BaSr$_3$ZnSeS$_4$ (P1)
functional: ML-r2SCAN+rVV10
shear modulus μ: 29 GPa

SiMgON glass (34.2 at.% Si, 2.2 at.% Mg, 49.6 at.% O and 14 at.% N)
functional: an ML model of a learned potential
mass density ρ$_m$: 2.5 g/cm3

hafnium ditelluride contact to MoSSe monolayer (S side down)
functional: ML-r2SCAN+rVV10
ideal work of separation (unrelaxed): 0.3 J m-2

stack with a mixed oxide of praseodymium (50%) and yttrium (50%) between amorphous SiO$_2$ and amorphous HfO$_2$
functional: ML-r²SCAN
remark: a learned potential made the glass; this method failed a lab check; the HfO2 is largely crystalline
ΔVt: -0.53 V

C15H17NO (P21), H vacancy
functional: ML-HSE
remark: further charges may be stable
ε(−/0) − E$_v$: 3.6 eV

Pd$_3$Pb/β-Ga$_2$O$_3$(-201) contact
functional: ML-r2SCAN with HSE06 band edges
remark: this method failed a lab check
n-type SBH: 1.0 eV

Cu$_3$Fe$_3$C (R-3), (10-10) surface plane
functional: ML-GGA-PBEsol
work function φ: 4.6 eV

Sc$_2$MgPd$_2$ (P4/mbm), (001) surface plane
functional: ML-r²SCAN
surface formation energy: 1.4 J m-2

interface of CaHf$_{0.5}$Zr$_{0.5}$O$_3$ with La$_{0.5}$Bi$_{0.5}$In$_{0.5}$Lu$_{0.5}$O$_3$ on Sr$_{0.5}$Pb$_{0.5}$SnO$_3$(001)
functional: an ML model of a dielectric-dependent hybrid+SOC
remark: this method failed a lab check
ΔE$_v$ (CaZr$_{0.5}$Hf$_{0.5}$O$_3$ relative to La$_{0.5}$Bi$_{0.5}$In$_{0.5}$Lu$_{0.5}$O$_3$): -1.2 eV

Ba$_9$Ra$_3$La$_3$BiO$_{22}$ (P-1)
functional: ML-r²SCAN
hole mass: 4 mₑ

largely disordered Re3Y on amorphous Al2O3
functional: ML-r²SCAN
remark: a learned potential made the glass
work of separation W$_{sep}$ without relaxation: 3.9 J m-2

Ge-As-Te-Sb-Ga glass (27 at.% As, 22 at.% Te, 9 at.% Sb and 8 at.% Ga, balance Ge)
functional: ML-HSE
remark: a learned potential made the glass
estimated band gap E$_g$ excluding band-tail states: 1.4 eV

I4/mcm Ni2B(110) on R-3m CuAlO2(01-12)
functional: ML-r2SCAN+rVV10 with HSE06 band edges
remark: this method failed a lab check
n-type SBH: 1.6 eV

MgMn2In2(PO4)4 (Pm)
functional: ML-r2SCAN+U
average electron effective mass: 0.6 mₑ

La$_{18}$Zr$_2$CuSn$_{15}$ (P4/nmm)
functional: ML-r²SCAN
plasma frequency: 1.6 eV

LaAl2PBr6 (P2/c)
functional: ML-r2SCAN+rVV10
average electron effective mass: 10 mₑ

Al$_4$Pd$_5$Cu (P4/mmm)
functional: ML-r²SCAN
plasma frequency: 7.0 eV

ZnH15C18N5O6 (P-1)
functional: ML-r2SCAN+rVV10
average electron effective mass: 8 mₑ

SrNb$_2$O$_4$ (Pbcm), niobium–strontium anti-site defect pair, charge: 0
functional: ML-r²SCAN
antisite pair formation energy (nearby sites): 7.9 eV

La(NH3)Cl3 (P-1), (12-2) surface, from the bulk band edges
functional: ML-HSE
ionisation energy: 8.3 eV

Au in the Ir matrix (T = 900 K)
functional: ML-r²SCAN
ΔG$_{seg}$ at grain boundaries: -0.7 eV

Tc3V on amorphous Al2O3
functional: ML-r²SCAN
remark: a learned potential made the glass
work of separation W$_{sep}$ without relaxation: 2.3 J m-2

amorphous Sc45Fe31Ti24 oxide
functional: ML-r2SCAN+rVV10
remark: a learned potential made the glass
formation energy per atom: -3.2 eV atom⁻¹

C$_{16}$H$_{14}$CdN$_2$O$_6$ (C2/c)
functional: ML-r2SCAN+rVV10
shear modulus μ: 8 GPa